Estimated by a model fitted to DFT

formula, functional, remark, work of separation [J/m²]
W5Si3(101) covered by W(110), ML-r2SCAN+rVV10, "this method has passed no lab check, and failed one on pairs that react", 4.97
LaOCl(001) covered by Sr(111), ML-r2SCAN+rVV10, this method failed a lab check: a work of adhesion's change between two substrates, 0.39
orthorhombic CrB(111)/orthorhombic ZnGeN2(100) interface, ML-r2SCAN+rVV10, this method failed a lab check: work of separation, 2.54
tetragonal Gd2BiO2(001)/cubic Mo(110) interface, ML-r2SCAN+rVV10, -, 2.95
P-3m1 PtSe2(0001) on R-3m RbSmS2(0001), ML-r2SCAN+rVV10, this method failed a lab check: work of separation, 0.26
Fm-3m HfN(100) on I41md TaP(001), ML-r2SCAN+rVV10, -, 5.57
P63/mcm Y5Si3(10-10) on P4/nmm PrOCl(001), ML-r2SCAN+rVV10, this method failed a lab check: work of separation, 0.75
YSi(111) covered by Zr(0001), ML-r2SCAN+rVV10, "this method has passed no lab check, and failed one on pairs that react", 2.71
orthorhombic YSi(001)/tetragonal Th2N2Te(101) interface, ML-r2SCAN+rVV10, this method failed a lab check: work of separation, 1.21
Fm-3m ScS(100) on P6/mmm YCu5(10-10), ML-r2SCAN+rVV10, -, 1.46
Cmc21 Cs2S3(110) on C2/c PrNbO4(22-1), ML-r2SCAN+rVV10, -, 0.56
hexagonal TaSi2(10-11)/cubic Fe(110) interface, ML-r2SCAN+rVV10, -, 4.18
hexagonal Ru(0001)/rhombohedral NaInSe2(10-14) interface, ML-r2SCAN+rVV10, this method failed a lab check: work of separation, 1.72
cubic Ir2P(100)/cubic Ti2C(100) interface, ML-r2SCAN+rVV10, -, 5.18
cubic Ir(111)/hexagonal FeSn(10-10) interface, ML-r2SCAN+rVV10, -, 3.62
Ta2O5(110) covered by Zn(0001), ML-r2SCAN+rVV10, this method failed a lab check: a work of adhesion's change between two substrates, 0.69
orthorhombic Cu3Al(100)/hexagonal Ti5Si3(10-10) interface, ML-r2SCAN+rVV10, -, 3.44
tetragonal HfH2(112)/cubic CuI(110) interface, ML-r2SCAN+rVV10, this method failed a lab check: work of separation, 1.02
trigonal TiTe2(0001)/hexagonal Ti(0001) interface, ML-r2SCAN+rVV10, -, 2.12
orthorhombic Cu3Sn(001)/cubic TiIr3(100) interface, ML-r2SCAN+rVV10, -, 3.74
cubic PdAs2(110)/orthorhombic TaB(010) interface, ML-r2SCAN+rVV10, -, 3.58
F-43m AlSb(100) on F-43m TmNiSb(100), ML-r2SCAN+rVV10, -, 2.18
P4/mmm MnGa(001) on P63mc GaN(10-10), ML-r2SCAN+rVV10, this method failed a lab check: work of separation, 2.55
Pm-3m KZnF3(110) on Pm-3m SrTiO3(110), ML-r2SCAN+rVV10, -, 2.3